Approximate values from a learned model for materials that may not exist (not calculations)

Fm-3m SrO(100) on F-43m BeS(110) by ML-r2SCAN+rVV10 with HSE06 band edges → barrier height for holes going from the film to the substrate 1.74 eV
tetragonal Ba$_2$ZrO$_4$(001)/rhombohedral ScAlCO(01$\bar{1}$2) by ML-r2SCAN+rVV10 with HSE06 band edges → barrier height for holes going from the film to the substrate -3.53 eV
tetragonal ZrO$_2$(001)/cubic K$_3$OI(100) by ML-r2SCAN+rVV10 with HSE06 band edges → barrier height for holes going from the film to the substrate -2.48 eV
trigonal La$_2$O$_3$(0001)/tetragonal GeO$_2$(100) by ML-r2SCAN+rVV10 with HSE06 band edges → barrier height for holes going from the film to the substrate 1.30 eV
rhombohedral Y$_6$WO$_{12}$(10$\bar{1}$1)/monoclinic TiS$_3$(001) by ML-r2SCAN+rVV10 with HSE06 band edges → barrier height for holes going from the film to the substrate -1.38 eV
rhombohedral BaB$_2$O$_4$(11$\bar{2}$0)/cubic CdTe(110) by ML-r2SCAN+rVV10 with HSE06 band edges → barrier height for holes going from the film to the substrate -2.60 eV
monoclinic Ba$_3$P$_{14}$(010)/trigonal Er$_2$O$_2$Se(01$\bar{1}$1) by ML-r2SCAN+rVV10 with HSE06 band edges (remark: 4f levels left out) → barrier height for holes going from the film to the substrate -0.25 eV
cubic Th$_3$P$_4$(110)/hexagonal WS$_2$(0001) by ML-r2SCAN+rVV10 with HSE06 band edges → barrier height for holes going from the film to the substrate 0.53 eV
rhombohedral GeSb$_2$Te$_4$(0001)/cubic SrTiO$_3$(110) by ML-r2SCAN+rVV10 with HSE06 band edges → barrier height for holes going from the film to the substrate 2.36 eV
cubic BN(110)/orthorhombic ZnAs(010), coincidence cell 2 by ML-r2SCAN+rVV10 with HSE06 band edges → barrier height for holes going from the film to the substrate -2.56 eV
R-3m KErS2(10-14) on R-3c IrF3(01-12) by ML-r2SCAN+rVV10 with HSE06 band edges (remark: 4f levels left out) → barrier height for holes going from the film to the substrate 0.18 eV
monoclinic Li$_3$TaO$_4$(001)/orthorhombic SiSe$_2$(110), coincidence cell 2 by ML-r2SCAN+rVV10 with HSE06 band edges → barrier height for holes going from the film to the substrate -1.15 eV
tetragonal XeF$_2$(101)/orthorhombic SrN$_6$(001) by ML-r2SCAN+rVV10 with HSE06 band edges → barrier height for holes going from the film to the substrate -1.28 eV
cubic Rb$_2$SnCl$_6$(100)/tetragonal ZrO$_2$(100), coincidence cell 2 by ML-r2SCAN+rVV10 with HSE06 band edges → barrier height for holes going from the film to the substrate -0.67 eV
P42/nmc ZrO2(001) on Amm2 BaTiO3(010), fit 3 by ML-r2SCAN+rVV10 with HSE06 band edges → barrier height for holes going from the film to the substrate -0.49 eV
cubic AlP(110)/rhombohedral Ba$_3$V$_2$O$_8$(01$\bar{1}$2) by ML-r2SCAN+rVV10 with HSE06 band edges → barrier height for holes going from the film to the substrate 3.13 eV
Pmn21 Cu2ZnSiS4(010) on Imm2 SrSi6N8(100) by ML-r2SCAN+rVV10 with HSE06 band edges → barrier height for holes going from the film to the substrate 1.36 eV
cubic MgS(100)/cubic Ca$_3$SnO(100) by ML-r2SCAN+rVV10 with HSE06 band edges → barrier height for holes going from the film to the substrate -4.01 eV
monoclinic Sr$_2$B$_2$O$_5$(101)/cubic BAs(110) by ML-r2SCAN+rVV10 with HSE06 band edges → barrier height for holes going from the film to the substrate -2.90 eV
P21/m Zn3Mo2O9(001) on C2/c Bi2Se3O10(11-1) by ML-r2SCAN+rVV10 with HSE06 band edges → barrier height for holes going from the film to the substrate 0.63 eV
rhombohedral Ba$_2$NF(0001)/trigonal Se(10$\bar{1}$0) by ML-r2SCAN+rVV10 with HSE06 band edges → barrier height for holes going from the film to the substrate 0.48 eV
hexagonal BeO(10$\bar{1}$0)/rhombohedral Bi$_2$Te$_2$Se(0001) by ML-r2SCAN+rVV10 with HSE06 band edges → barrier height for holes going from the film to the substrate -3.13 eV
P4/nmm CaHBr(001) on C2/m In2Ge2O7(110) by ML-r2SCAN+rVV10 with HSE06 band edges → barrier height for holes going from the film to the substrate 1.21 eV
hexagonal InGaO$_3$(0001)/rhombohedral YOF(0001) by ML-r2SCAN+rVV10 with HSE06 band edges → barrier height for holes going from the film to the substrate -0.55 eV